Calculated results with some random noise added

approximate HSE06 hybrid DFT run on monoclinic hafnia [#14], hydrogen-nitrogen pair (H_i–N_i) (remark: H_i–N_i can rearrange into a lower defect; N_i can rearrange into a lower defect) finished: binding energy (positive if they attract) (Fermi level at mid-gap) = 0.89 eV
approximate HSE06 hybrid DFT run on La2O3 [P-3m1], K migration by the interstitial mechanism, hexagonal, charge +1 finished: migration barrier (within the (0 0 1) plane) = 1 eV
approximate HSE06 hybrid DFT run on 3C-gallium(III) phosphide, nitrogen-vacancy pair (NP–VP) (remark: N_P–v_P can rearrange into a lower defect; v_P can rearrange into a lower defect) finished: binding energy (positive if they attract) (N_P(0) + v_P(+1) → N_P–v_P(+1)) = 0.4 eV
approximate r2SCAN meta-GGA run on wurtzite aluminum nitride, diffusion of interstitial manganese, +2 charge state, unpaired electrons: 5 finished: migration barrier (within the (0 0 1) plane) = 1.29 eV
approximate HSE06 hybrid DFT run on alpha-aluminum oxide, carbon-vacancy pair (CAl–VAl) (remark: v_Al can rearrange into a lower defect) finished: binding energy (positive if they attract) (C_Al(+1) + v_Al(-3) → C_Al–v_Al(-2)) = 2.12 eV
approximate HSE06 hybrid DFT run on β-gallium(III) oxide, magnesium-vacancy pair (MgGa–VO) finished: binding energy (positive if they attract) (Mg_Ga(-1) + v_O(+2) → Mg_Ga–v_O(+1)) = 0.53 eV
approximate HSE06 hybrid DFT run on monoclinic ZrO2 [P21/c], Cl on O's site next to a vacancy of Zr (remark: Cl_O–v_Zr can rearrange into a lower defect; the host may rearrange around v_Zr(-2); v_Zr can rearrange into a lower defect) finished: binding energy (positive if they attract) (Cl_O(+1) + v_Zr(-2) → Cl_O–v_Zr(-1)) = 3.43 eV
approximate HSE06 hybrid DFT run on bixbyite yttria, diffusion of interstitial tantalum, +5 charge state (remark: r2SCAN's barrier changed by -0.42 eV from the smaller supercell to the larger, so it may not be converged in the cell's size; In r2SCAN a form with the displaced host atom further from the guest, or the host further rearranged, lies up to 0.8 eV below the lowest compact form) finished: migration barrier (in all three dimensions) = 1.43 eV